Predictions of a model fitted to DFT for real and hypothetical materials.

We ran ML-r²SCAN on Hf2Ni2GaSb (space group I-42d) and found that its electronic permittivity is 19.4.
When SiOSe (space group #24) is calculated with ML-r2SCAN0, the electronic permittivity is 3.56.
We ran ML-HSE06 on La3MoS6 (space group #14) and found that its electronic permittivity is 7.32.
When La3ONTe2 (space group C2/m) is calculated with ML-r²SCAN, the electronic permittivity is 7.03.
When BaAg2GeSe2S2 (space group C2) is calculated with ML-r²SCAN, the electronic permittivity is 6.49.
When CaBi2PdO6 (space group R3) is calculated with ML-HSE06, the electronic permittivity is 6.29.
We ran ML-HSE06 on KNaMg2Ge4O10F2 (space group #12) and found that its electronic permittivity is 2.63.
When MgSiO(PO4) (space group #9) is calculated with ML-HSE06, the electronic permittivity is 2.52.
We ran ML-HSE06 on CsNa(AgH2)2 (space group #180) and found that its electronic permittivity is 4.08.
We ran ML-HSE06 on KSrNb2O6F (space group #46) and found that its electronic permittivity is 3.76.
We ran ML-r2SCAN+U and HSE06 on MgW4O12 (space group P1) and found that its electronic permittivity is 8.3.
We ran ML-r²SCAN on ZrNbSbO6 (space group #2) and found that its electronic permittivity by r2SCAN is 5.31.
When Li2BeHfSb2W3O18 (space group #1) is calculated with ML-r²SCAN, the electronic permittivity is 4.43.
When LiMgZn2GaO5 (space group #5) is calculated with ML-r2SCAN and PBEsol+U, the electronic permittivity is 3.81.
We ran ML-r2SCAN and PBEsol+U on Ba2BiNbO6 (space group #12) and found that its electronic permittivity is 6.14.
When Sr3MoO6 (space group #1) is calculated with ML-HSE06, the electronic permittivity is 3.80.
We ran ML-r²SCAN on LiBiS2 (space group #12) and found that its electronic permittivity is 9.7.
When KBa2H3S2O10 (space group #12) is calculated with ML-HSE06, the electronic permittivity is 2.51.
When Mg2Cd5Zn2S9 (space group #5) is calculated with ML-r2SCAN and r2SCAN+rVV10, the electronic permittivity is 5.03.
We ran ML-r²SCAN on Na2Bi5AuO11 (space group #127) and found that its electronic permittivity by r2SCAN is 5.67.
When RbKAgSb (space group P21/m) is calculated with ML-r2SCAN and r2SCAN+rVV10, the electronic permittivity is 6.35.
When SrCr2O7 (space group #2) is calculated with ML-HSE06, the electronic permittivity is 2.90.
When Ca3Nb3InBi2O15 (space group #2) is calculated with ML-r²SCAN, the electronic permittivity is 4.82.
When scheelite-type NaLaW2O8 (space group #82) is calculated with ML-r2SCAN and HSE06, the electronic permittivity is 3.49.